formula, space group, case, theory, result
UIClF, Pnnn, -, ML-r2SCAN+rVV10, me*[001] 4.6 mₑ
Ta2VFe3, R-3m, -, ML-r2SCAN, transverse elastic wave velocity vt 2.92 km s⁻¹
P4_2/mnm MgF2 (101) deposited on Fm-3m Rb2Se (111), -, -, ML-r2SCAN+rVV10 with HSE06 band edges, conduction band discontinuity ΔEc (positive if higher in MgF2) 0.94 eV
Ca2MgF6, Cmce, at 300 kelvin, ML-r2SCAN, median velocity of the phonons responsible for heat conduction 3.31 km s⁻¹